Machine-learning estimates, not calculations

4H-carborundum, Li-for-C substitution next to a vanadium-for-Si substitution; ML-estimated DFT-HSE06 (remark: shallow levels aren't counted); (1−/0) CTL above the VBM 1.49 eV
silicon, Fe_i-Mn_i pair; surrogate HSE06; neutral complex dissociation energy 0.57 eV
HfO2 (Pca21), Li on Hf's site next to Sc on Hf's site; estimated HSE06 (remark: shallow levels aren't counted); energy of the -1/-2 transition above the valence band top 1.46 eV
wurtzite GaN, V_Ga vacancy next to an extra, interstitial Be atom; estimated HSE06 (remark: shallow levels aren't counted); ε(+1/0) above the valence band maximum 0.61 eV
BAs (F-43m), La migration by the interstitial mechanism, zinc-blende, charge +1; ML-estimated r2SCAN; rate-limiting migration barrier 1.68 eV
zinc-blende ZnS, In_Zn-Si_S complex; ML-HSE06; binding energy of the neutral pair 2.52 eV
monoclinic ZrO2 (P21/c), Fe_i defect adjacent to Se occupying one O site; ML-estimated HSE06; neutral complex dissociation energy 0.36 eV
c-BN, Mg on B's site next to Re on B's site; surrogate HSE06; charge-conserving binding energy for Mg_B(-1) + Re_B(+1) → Mg_B–Re_B(0) 1.06 eV
α-Al2O3, C_O-Te_O complex; ML-HSE06 (remark: shallow levels aren't counted); E(+6/+4) − E_VBM 0.98 eV
wurtzite AlN, vacant N site with Mn on the Al sublattice as its nearest neighbour; surrogate HSE06 (remark: shallow levels aren't counted); +3/+2 thermodynamic level below the CBM 5.11 eV
B4 ZnO, Ga on Zn's site next to interstitial N; ML-HSE06; binding energy (positive if they attract) (Ga_Zn(+1) + N_i(0) → Ga_Zn–N_i(+1)) 0.13 eV
β-Ga2O3 (C2/m), Ge_Ga-C_i pair; ML-estimated HSE06; binding energy (positive if they attract) (Ge_Ga(+1) + C_i(0) → Ge_Ga–C_i(+1)) 0.16 eV
β-Si3N4, complex of C substituting for N and Li substituting for Si at nearest-neighbour separation; ML-estimated HSE06; binding energy for E_F pinned at the conduction band's bottom -2.31 eV
hexagonal La2O3, C_O-Si_La complex; ML-estimated HSE06 (remark: shallow levels aren't counted); +7/+5 level relative to the VBM 2.12 eV
MgO, Cl on interstitial sites in the -1 charge state, rock-salt; surrogate r2SCAN; migration barrier 1.46 eV
SiO2 (P3221), migration of interstitial P, α-quartz, charge +3; surrogate HSE06; hopping barrier for long-range diffusion 1.13 eV